Note: every value here is a machine-learned estimate of the named method's result; none was calculated or measured. Some random noise has been added.

ML-predicted r2SCAN predicts the work of adhesion (energy per area to part the interface into relaxed surfaces, leaving the impurity where the energy is lower) for Bi(0001) on A-type sesquioxide-type La2O3(0001) with F impurities at 1.3e15 cm⁻² between them (remark: not checked against measurements) to be about 1.3 J/m2.
The predicted relaxed separation energy per unit area for a film of Au(001) on PtCoO2(01-12) (delafossite structure) with H impurities at 8.1e14 cm⁻² at the interface (remark: this method has passed no lab check, and failed one on pairs that react), using ML-predicted r2SCAN+rVV10, is 1.2 J/m2.
With exchange and correlation described by ML-predicted r2SCAN, the segregation energy (final minus initial energy as the dopant leaves the semiconductor interior for the best interface site) for Si occupying one Ge site sitting between the GdSi2 film and the Ge(111) surface (remark: an idealized interface) is -0.18 eV.
For a system consisting of germanium containing the F interstitial attached to the vacancy-dopant cluster As3V, the ML-predicted HSE06 attachment energy (one extra neutral interstitial joining a neutral cluster, positive if bound) is 1.9 eV.
For Sn on a host lattice site located at the Ge(111)/Zr3Si2 boundary (remark: an idealized interface), we find the ML-predicted r2SCAN interfacial segregation energy to be about -0.3 eV.
For one Na atom in an interstitial position paired with In at a site normally held by Si at nearest-neighbour distance in SiGe, ordered as zinc blende (the real alloy is random), the neutral-pair binding energy at the ML-predicted HSE06 level of theory is 1.9 eV.
Our ML-predicted r2SCAN estimate of the relaxed separation energy per unit area for the interface between Sn(100) and α-cristobalite-type SiO2(111) containing an amount of Cl equivalent to 0.92 ML (remark: not checked against measurements) is 0.3 J/m2.
Modelling Cu(111)/molybdenum disilicide-type WSi2(001) with 3.6e14 atoms/cm² of Cr between film and substrate (remark: not checked against measurements) with ML-predicted r2SCAN, one finds that the work of separation is 2.4 J/m2.
The entry for the Al3Sc(111)-on-rutile-type IrO2(110) interface carrying 6.7 F atoms per square nanometre (remark: not checked against measurements) records the ML-predicted r2SCAN relaxed adhesion energy (work per area to split the interface, minimized over which surface keeps the impurity) as 3.0 J/m².
The pair binding energy (neutral charge states, negative if unbound) that ML-predicted HSE06 assigns to a complex of a single Hf interstitial and substitutional Bi on the S site at nearest-neighbour separation in ZnS is 3.3 eV.
With ML-predicted HSE06, the overall binding energy for a monovacancy with three Mg and one Sb substituted in its first shell in Si (remark: all defects neutral) is about 6.5 eV.
For Os(0001)/CaF2(111) (fluorite structure) with H at 7.9 atoms per nm² between film and substrate (remark: not checked against measurements), ML-predicted r2SCAN gives the relaxed work of adhesion as 0.2 J/m2.
